Crystal  Method  Band offset VBM(film) − VBM(substrate) [eV]
Fm-3m SrS(100) on Pm-3m BaZrO3(110), fit 2  ML-r2SCAN+rVV10 with HSE06 band edges  1.56
Ba3Sc2O6 (001) (I4/mmm) covered by SnF3 (100) (Fm-3m)  ML-r2SCAN+rVV10 with HSE06 band edges  -0.54